Predictions of a model fitted to DFT for real and hypothetical materials (not first-principles results)

[ML-r2SCAN+rVV10] La3SbO2 (110) surface (No. 139): surface energy = 0.84 J m-2
[ML-DFT-r2SCAN] BiGe4PTe4 (10-17) surface (No. 160): surface energy = 0.29 J m-2
[ML-r2SCAN+rVV10] NbCu3Te4 (0001) surface (No. 156): surface energy = 0.35 J m-2
[ML-DFT-r2SCAN] Al2BN3 (111) surface (No. 1): surface energy = 1.87 J m-2
[ML-DFT-r2SCAN] GaNb3 (321) surface (No. 223): surface energy = 2.13 J m-2
[ML-DFT-r2SCAN] Tl3Ca7N2 (131) surface (No. 65): surface energy = 0.77 J m-2
[ML-DFT-r2SCAN] LaRh3Be2 (P6/mmm), (0001) surface: surface energy = 1.95 J m-2
[ML-r2SCAN+rVV10] cubic perovskite ZnAgF3 (111) surface: surface energy = 0.73 J m-2
[ML-DFT-r2SCAN] Rh3Y2As5 (011) surface (No. 72): surface energy = 0.92 J m-2
[ML-DFT-r2SCAN] BiSbBr8 (11-1) surface (No. 14): surface energy = 0.04 J m-2
[ML-r2SCAN+D4] Y6SrBa2Se12 (103) surface (No. 62): surface energy = 0.75 J m-2
[ML-DFT-r2SCAN] Ga5Ge2 (10-1) surface (No. 5): surface energy = 0.70 J m-2
[ML-r2SCAN+rVV10] SrCoOSe (P63mc), (10-10) surface: surface energy = 0.76 J m-2
[ML-DFT-r2SCAN] MgVRuRh (F-43m), (110) surface: surface energy = 2.32 J m-2
[ML-DFT-r2SCAN] AlLiH4 (111) surface (No. 62): surface energy = 0.23 J m-2
[ML-RPBE] Sn3S (001) surface (No. 25): surface energy = 0.16 J m-2